Machine-learning estimates, not calculations

surrogate r2SCAN+rVV10 gives niobium(110) in contact with gallium oxide (0001) (corundum structure) (remark: this method failed a lab check: a work of adhesion's change between two substrates) a work of separation W_sep of 1.9 J m⁻².
surrogate r2SCAN+rVV10 predicts that a Pnnm copper diselenide (010)/P6₃/mmc potassium antimonide (10-11) junction (remark: this method failed a lab check: work of separation) has a work of separation W_sep of 0.7 J m⁻².
surrogate r2SCAN+rVV10 gives iridium(001) in contact with zirconium monosilicide (111) (FeB structure) (remark: this method has passed no lab check, and failed one on pairs that react) a work of separation W_sep of 5 J m⁻².
surrogate r2SCAN+rVV10 gives a Fd-3m germanium(111)/Fm-3m potassium iodide (100) junction a work of separation W_sep of 0.4 J m⁻².
surrogate r2SCAN+rVV10 gives P213 PdGa(100) on Pm-3m ScAl3(110) a work of separation W_sep of 2.4 J m⁻².
surrogate r2SCAN+rVV10 gives an Im-3m molybdenum(110)/P-3m1 platinum ditelluride (0001) junction a work of separation W_sep of 2.2 J m⁻².
surrogate r2SCAN+rVV10 predicts that Cmcm TiSi2(010) on R-3m NaInSe2(10-14) (remark: this method failed a lab check: work of separation) has a work of separation W_sep of 1.4 J m⁻².
surrogate r2SCAN+rVV10 predicts that P63/mmc Ti2AlN(0001) on I-42d CuBSe2(101) (remark: this method failed a lab check: work of separation) has a work of separation W_sep of 3 J m⁻².
surrogate r2SCAN+rVV10 gives a Pm-3m MgAu(110)/I-42m V₃S(110) junction a work of separation W_sep of 2.1 J m⁻².
surrogate r2SCAN+rVV10 predicts that a P-4m2 InGaAs₂(100) [zincblende (110)]/P4/nmm lanthanum fluorosulfide (001) junction has a work of separation W_sep of 0.7 J m⁻².
surrogate r2SCAN+rVV10 gives aluminum(001) in contact with indium oxide (01−12) (corundum structure) (remark: this method failed a lab check: a work of adhesion's change between two substrates) a work of separation W_sep of 2.3 J m⁻².
surrogate r2SCAN+rVV10 gives Im-3m Ir3Ge7(110) on P4/mmm Sr2Nb5O9(001) a work of separation W_sep of 1.4 J m⁻².
surrogate r2SCAN+rVV10 gives an Im-3m iron(100)/Fm-3m terbium arsenide (100) junction a work of separation W_sep of 2.8 J m⁻².
surrogate r2SCAN+rVV10 predicts that a P6/mmm aluminum diboride (0001)/P-3m1 silver subfluoride (01-11) junction has a work of separation W_sep of 2.3 J m⁻².
surrogate r2SCAN+rVV10 gives Fd-3m Si(100) on Fm-3m KH(100) a work of separation W_sep of 1.3 J m⁻².
surrogate r2SCAN+rVV10 gives Pm-3m HoMg(110) on P6/mmm HfB2(10-11) a work of separation W_sep of 2.9 J m⁻².
surrogate r2SCAN+rVV10 predicts that a Pm-3m ThRh₃(100)/I-42m copper cadmium germanium selenide (001) junction (remark: this method failed a lab check: work of separation) has a work of separation W_sep of 2.9 J m⁻².
surrogate r2SCAN+rVV10 predicts that a Pm-3m AuZn(100)/P6₃/mmc thulium(0001) junction has a work of separation W_sep of 3.6 J m⁻².
surrogate r2SCAN+rVV10 gives a Fd-3m TiW(100) [bcc (100)]/Fm-3m magnesium sulfide (100) junction (remark: this method failed a lab check: work of separation) a work of separation W_sep of 1.6 J m⁻².
surrogate r2SCAN+rVV10 predicts that a Pm-3m TiIr₃(100)/I4/mcm dihafnium silicide (211) junction has a work of separation W_sep of 5.7 J m⁻².
surrogate r2SCAN+rVV10 predicts that a Fm-3m lead(111)/Cmcm CaAg(010) junction has a work of separation W_sep of 1.2 J m⁻².
surrogate r2SCAN+rVV10 predicts that an Ia-3 scandium oxide (100)/Fd-3m zinc thioaluminate (100) junction has a work of separation W_sep of 2.1 J m⁻².
surrogate r2SCAN+rVV10 predicts that a R-3m RbTmS₂(0001)/I4/mmm praseodymium oxytelluride (101) junction has a work of separation W_sep of 1 J m⁻².
surrogate r2SCAN+rVV10 gives magnesium(0001) in contact with gallium oxide (100) (β-gallia structure) (remark: this method failed a lab check: a work of adhesion's change between two substrates) a work of separation W_sep of 0.7 J m⁻².